Machine-learning estimates, not calculations

According to ML-estimated r2SCAN+rVV10, NbAs(103) on a LaPd3(100) substrate has a work of separation of 2.65 J/m². According to ML-estimated r2SCAN+rVV10, Os(0001) on TaN-ended TaN(11−21) (ε-TaN structure) (remark: this method has passed no lab check, and failed one on pairs that react) has a work of separation of 3.65 J/m². At the ML-estimated r2SCAN+rVV10 level, Bi4Se3(0001) on a LaZn5(0001) substrate shows a work of separation of 1.29 J/m². According to ML-estimated r2SCAN+rVV10, P42/ncm AuBr(001) on I4/mmm Ca4Bi2O(001) has a work of separation of 0.35 J/m². At the ML-estimated r2SCAN+rVV10 level, Ba2ZnO3(001) on a La4Ti3O12(10-14) substrate shows a work of separation of 1.54 J/m². According to ML-estimated r2SCAN+rVV10, Fm-3m Rh(111) on Pnnm CaCl2(110) (remark: this method failed a lab check: work of separation) has a work of separation of 0.57 J/m². According to ML-estimated r2SCAN+rVV10, Dy(0001) on a Tm2O2S(01-11) substrate (remark: this method failed a lab check: work of separation) has a work of separation of 2.09 J/m². At the ML-estimated r2SCAN+rVV10 level, ZrSi2(021) on a MgS(100) substrate (remark: this method failed a lab check: work of separation) shows a work of separation of 0.4 J/m². According to ML-estimated r2SCAN+rVV10, NiSi(111) on a Mo3B2(100) substrate has a work of separation of 5.22 J/m². At the ML-estimated r2SCAN+rVV10 level, BaPd(010) on a Sr(10-10) substrate shows a work of separation of 0.67 J/m². According to ML-estimated r2SCAN+rVV10, Pm-3m ScPt3(111) on I4/mcm Hf2Ge(112) has a work of separation of 4.22 J/m². At the ML-estimated r2SCAN+rVV10 level, Fm-3m Pt(100) on I-42d AgInSe2(103) (remark: this method failed a lab check: work of separation) shows a work of separation of 2.31 J/m². According to ML-estimated r2SCAN+rVV10, BeF2(10-11) on an AgCd2GaS4(100) substrate has a work of separation of 0.59 J/m². At the ML-estimated r2SCAN+rVV10 level, B-type pentoxide-type Ta2O5(111) covered by NiAl(110) (remark: this method failed a lab check: a work of adhesion's change between two substrates) shows a work of separation of 1.03 J/m². According to ML-estimated r2SCAN+rVV10, FeCo(110) on an Ag2SeO4(011) substrate (remark: this method failed a lab check: work of separation) has a work of separation of 2.45 J/m². According to ML-estimated r2SCAN+rVV10, Ta2Si(112) on a Ti(0001) substrate has a work of separation of 4.8 J/m². According to ML-estimated r2SCAN+rVV10, Ti5Si3(10-10) on a Zr2Se(100) substrate has a work of separation of 2.55 J/m². According to ML-estimated r2SCAN+rVV10, Pmmn Cu3Al(100) on Pm-3m CoGa(110) has a work of separation of 3.36 J/m². According to ML-estimated r2SCAN+rVV10, LaCu2(10-10) on an AlB2-type YSi2(10-11) substrate has a work of separation of 2.44 J/m². At the ML-estimated r2SCAN+rVV10 level, P63/mmc AlTi4N3(0001) on Pbca ZnAs(100) (remark: this method failed a lab check: work of separation) shows a work of separation of 3.1 J/m². According to ML-estimated r2SCAN+rVV10, P63/mmc AuSn(10-11) on Cmcm Nb2B3(010) has a work of separation of 3.01 J/m². At the ML-estimated r2SCAN+rVV10 level, P-62m Pd2Si(0001) on P63/mmc WS2(0001) (remark: this method failed a lab check: work of separation) shows a work of separation of 0.96 J/m². According to ML-estimated r2SCAN+rVV10, anti-CdI2-type Nb2C(01−11) covered by Rh(111) (remark: this method has passed no lab check, and failed one on pairs that react) has a work of separation of 4.81 J/m². At the ML-estimated r2SCAN+rVV10 level, P42/mnm CrO2(110) on P42/nmc ZrO2(100) (remark: this method failed a lab check: work of separation) shows a work of separation of 1.38 J/m².